These calculated values have been blurred a little, so none is exact

quartz-type GeO2, F on O's site next to Y on Ge's site by approximate HSE06 (remark: Y_Ge can rearrange into a lower defect) -> complex binding energy with E_F at mid-gap 2.09 eV
hexagonal BN, empty N lattice site directly beside Be at a site normally held by B by approximate HSE06 -> binding energy at E_F = the valence band's top 2.55 eV
zinc-blende CdTe (F-43m), As on Te's site next to interstitial H by approximate HSE06 -> binding energy at E_F = the conduction band's bottom 0.87 eV
zinc-blende InP (F-43m), Zn_In substitutional defect and the V_P defect on neighbouring sites by approximate HSE06 -> charge-conserving binding energy for Zn_In(-1) + v_P(+1) → Zn_In–v_P(0) 1.17 eV
β-Si3N4, interstitial O next to interstitial O by approximate HSE06 (remark: O_i–O_i can rearrange into a lower defect) -> fixed-charge binding energy for O_i(-1) + O_i(0) → O_i–O_i(-1) 1.64 eV
α-SnO (P4/nmm), nearest-neighbour pair of N on the O sublattice and In on the Sn sublattice by approximate HSE06 -> defect-pair binding energy for In_Sn(-1) + N_O(-1) → In_Sn–N_O(-2) -0.45 eV
zircon-type ZrSiO4, one H atom in an interstitial position next to the P-on-Si substitution by approximate HSE06 -> binding energy (positive if they attract) (P_Si(+1) + H_i(+1) → P_Si–H_i(+2)) -0.59 eV
silicon, Al_Si-Sn_Si pair by approximate HSE06 (remark: Al_Si–Sn_Si(0) may not be converged) -> binding energy in the neutral charge state 0.73 eV
β-Ga2O3, Al on Ga's site next to a vacancy of Ga by approximate HSE06 (remark: Al_Ga–v_Ga(+1) can rearrange into a lower defect; Al_Ga–v_Ga can rearrange into a lower defect; v_Ga(+1) can rearrange into a lower defect; the host may rearrange around v_Ga(+1); v_Ga can rearrange into a lower defect) -> binding energy associated with Al_Ga(0) + v_Ga(+1) → Al_Ga–v_Ga(+1) -1.29 eV
HfZrO4 (Pc), C at an O site next to Y on the Hf site, an ordered alloy by approximate HSE06 -> binding energy when E_F lies at the conduction band's bottom -1.12 eV
wurtzite ZnO, single Li atom replacing Zn as a nearest neighbour of the Li interstitial by approximate HSE06 (remark: Li_Zn probably holds its hole too weakly here) -> binding energy (positive if they attract) (Li_Zn(-1) + Li_i(+1) → Li_Zn–Li_i(0)) 1.11 eV
InGaZnO4 (P2/m), Hf_In substitution next to a zinc vacancy, an ordered alloy by approximate HSE06 (remark: the host may rearrange around Hf_In–v_Zn(+1); the host may rearrange around v_Zn(0)) -> binding energy (positive if they attract) (Hf_In(+1) + v_Zn(0) → Hf_In–v_Zn(+1)) 0.52 eV